At the ML-r²SCAN level, a neutral N vacancy in Y4MnN2 (Cmcm) (N-rich) shows a formation enthalpy of 3.98 eV.
At the ML-r2SCAN+rVV10 level, a neutral C vacancy in C3H5BrO2SZn (P212121) (C-rich) shows a formation enthalpy of 0.68 eV.
According to ML-r2SCAN+rVV10, a neutral Cu-site vacancy (VCu) in Cu2MoTe4 (I-42m, tetragonal) (Cu-rich growth conditions) has a formation enthalpy of 1.09 eV.
According to ML-r²SCAN, a neutral Sc-site vacancy (VSc) in B6Ni12Sc (R-3m, rhombohedral) (Sc-rich growth conditions) has a formation enthalpy of 3.84 eV.
At the ML-r²SCAN level, a neutral C-site vacancy (VC) in C3NiTaZr (Pm-3n, cubic) (C-rich growth conditions) shows a formation enthalpy of -0.45 eV.
According to ML-r2SCAN+rVV10, a neutral O-site vacancy (VO) in CdCl2H11N5O3Pb12 (P-1, triclinic) (O-rich growth conditions) has a formation enthalpy of 3.16 eV.
According to ML-r²SCAN, a neutral Al-site vacancy (VAl) in AgAl4In3 (I4/mmm, tetragonal) (Al-rich growth conditions) has a formation enthalpy of -0.17 eV.
At the ML-r2SCAN+U level, a neutral Ni-site vacancy (VNi) in CeNiO2 (P4/mmm, tetragonal) (Ni-rich growth conditions) shows a formation enthalpy of -0.39 eV.
At the ML-r²SCAN level, a neutral Ga-site vacancy (VGa) in Fe10Ga (Fd-3m, cubic) (Ga-rich growth conditions) shows a formation enthalpy of 2.43 eV.
At the ML-r²SCAN level, a neutral Zn-site vacancy (VZn) in AlSe2Zn (I-42d, tetragonal) (Zn-rich growth conditions) shows a formation enthalpy of 0.22 eV.
At the ML-r²SCAN level, a neutral Cs vacancy in CsPO2S (P21/c) (Cs-rich) shows a formation enthalpy of 5.43 eV.
According to ML-r2SCAN+U, a neutral O-site vacancy (VO) in BaErO4 (Pbcm, orthorhombic) (O-rich growth conditions) has a formation enthalpy of -0.26 eV.
According to ML-r²SCAN, a neutral Se-site vacancy (VSe) in Ir2Se7Tl2 (Fd-3m, cubic) (Se-rich growth conditions) has a formation enthalpy of 0.97 eV.
According to ML-r²SCAN, a neutral Al-site vacancy (VAl) in AlCTi3 (Cmcm, orthorhombic) (Al-rich growth conditions) has a formation enthalpy of 3.18 eV.
According to ML-r²SCAN, a neutral Zr-site vacancy (VZr) in GaNZr2 (P63/mmc, hexagonal) (Zr-rich growth conditions) has a formation enthalpy of 3.39 eV.
At the ML-r²SCAN level, a neutral Pt-site vacancy (VPt) in BaGa2Pt (Cmcm, orthorhombic) (Pt-rich growth conditions) shows a formation enthalpy of 2.48 eV.
According to ML-r²SCAN, a neutral Zn vacancy in Y3Zn2Mn (P4/mmm) (Zn-rich) has a formation enthalpy of 1.35 eV.
At the ML-r²SCAN level, a neutral O-site vacancy (VO) in O5Ra2Y2 (Pna21, orthorhombic) (O-rich growth conditions) shows a formation enthalpy of 6.23 eV.
According to ML-r2SCAN+rVV10, a neutral vanadium-site vacancy (v_V) in Li4Na2S8SbV (P-4m2, tetragonal) (V-rich growth conditions) has a formation enthalpy of 5.85 eV.
At the ML-r²SCAN level, a neutral N-site vacancy (VN) in AlMo4N5 (R-3m, rhombohedral) (N-rich growth conditions) shows a formation enthalpy of 1.22 eV.
According to ML-r²SCAN, a neutral O-site vacancy (VO) in GdO4Ta (P2/c, monoclinic) (O-rich growth conditions) has a formation enthalpy of 6.30 eV.
At the ML-r²SCAN level, a neutral Co-site vacancy (VCo) in Co2Ti (Fd-3m, cubic) (Co-rich growth conditions) shows a formation enthalpy of 2.05 eV.
According to ML-r²SCAN, a neutral O-site vacancy (VO) in CaO2Zn (P-42m, tetragonal) (O-rich growth conditions) has a formation enthalpy of 4.61 eV.
According to ML-r²SCAN, a neutral Sc vacancy in Sc2O2(SO4) (C2/c) (Sc-rich) has a formation enthalpy of 14.14 eV.
At the ML-r²SCAN level, a neutral Zn-site vacancy (VZn) in Ta2Zn (I4/mcm, tetragonal) (Zn-rich growth conditions) shows a formation enthalpy of 2.52 eV.
At the ML-r²SCAN level, a neutral Sc vacancy in Cr8ScS8 (Fm-3m) (Sc-rich) shows a formation enthalpy of 2.56 eV.
At the ML-r2SCAN+rVV10 level, a neutral N-site vacancy (VN) in Mn2NY2 (P6/mmm, hexagonal) (N-rich growth conditions) shows a formation enthalpy of 3.89 eV.
According to ML-r²SCAN, a neutral Ir vacancy in Ir2Al5 (P63/mmc) (Ir-rich) has a formation enthalpy of 3.35 eV.
At the ML-r²SCAN level, a neutral Ru-site vacancy (VRu) in CoMn3Ru2 (P4/mmm, tetragonal) (Ru-rich growth conditions) shows a formation enthalpy of 1.86 eV.
According to ML-r2SCAN+rVV10, a neutral Sr-site vacancy (VSr) in CdPb2Sb10Sr4 (P1, triclinic) (Sr-rich growth conditions) has a formation enthalpy of 3.81 eV.
According to ML-r²SCAN, a neutral Sr-site vacancy (VSr) in SSr (Fm-3m, cubic) (Sr-rich growth conditions) has a formation enthalpy of 8.09 eV.
At the ML-r²SCAN level, a neutral Pd-site vacancy (VPd) in LaMg4Pd2 (P42/mnm, tetragonal) (Pd-rich growth conditions) shows a formation enthalpy of 2.14 eV.